- glassy In20.2W12.4O67.4: ML-r2SCAN+rVV10 (remark: a learned potential made the glass) density 6.7 g/cm³
- KTa0.5Sb0.5O3/LaScO3 heterojunction on AgTaO3(001): an ML model of a dielectric-dependent hybrid with spin–orbit coupling (remark: this method failed a lab check) electron barrier from the first layer into the second 1.5 eV
- glassy zinc-antimony-sulfur (31 at.% Zn, 33 at.% Sb and 36 at.% S): ML-r2SCAN+rVV10 (remark: a learned potential made the glass) Young's modulus 41 GPa
- ScCu/AlGaAs2(001) metal-semiconductor junction: ML-r2SCAN interface energy -0.7 J/m²
- P-3m1 Cs2PtC2(10-10) on P63/mmc BaAgSb(0001): ML-r2SCAN+rVV10 with HSE06 band edges valence offset (film less substrate) -1.3 eV
- CuZnGe(PO4)3 (Pnma), Cu and Ge on each other's sites, charge: 0: ML-r2SCAN energy to exchange two nearby atoms 1.2 eV
- Pt4Co3 (R-3m): ML-r2SCAN shear modulus 96 GPa
- Al3Sc(111) on Ti-ended Ti5Si3(0001) (Mn5Si3 structure): ML-r2SCAN+rVV10 (remark: this method failed a lab check) work of separation 2.6 J/m²
- Cl6 K2 S1 (Fm-3m, cubic), T = 300 K: ML-r2SCAN+rVV10 isotopically pure lattice thermal conductivity 0.8 W/(m K)
- As1 In3 Mg1 Se4 (R3m, rhombohedral): ML-HSE06 with spin-orbit coupling where it matters, over all directions mean electron effective mass 0.15 electron masses
- Bi-II, isolated Ti solute atom: ML-r2SCAN+rVV10 heat of solution from its element 0.8 eV
- C6 Hf5 N16 Si1 (P63, hexagonal): ML-r2SCAN electronic permittivity by r2SCAN 5.2